Estimates, from a fitted model

Each compound, then its ML-estimated thermal conductivity κ [W/(m K)]
Zr0.6Nb0.4CoAs 5.0
Sc0.24Yb1.76Si2O7 4.11
NaRb2BiBr6 (Fm-3m, #225) 0.359
Ca2Ni0.8Zn0.2SO6 2.59
CrAs2 (Pnnm) 6.6
Cu3NbO3.56Se0.44 1.20
KTmO2 5.5
HgAsSeO3F7 0.83
MgSnP2 7.8
Ta2CdO6 3.71
ZnAg2GeTe4 0.97
Ba4ErB3O10 1.57
K3V5H24O26 1.29
Mg4As4Ge 2.30
MnMoZn 19.5
La0.99Sc0.01VO4 4.59